Surrogate-model predictions for real and hypothetical materials.

We ran ML-r²SCAN+rVV10 on Pt2 Sn3 Ta1 (space group P21/m) and found that its estimated band gap with spin-orbit coupling is 0.00 eV.
When Ccce AuSn4(110) on Fm-3m MgO(100), fit 2 is calculated with ML-r²SCAN+rVV10 with HSE06 band edges (remark: this method failed a lab check), the hole barrier is 3.07 eV.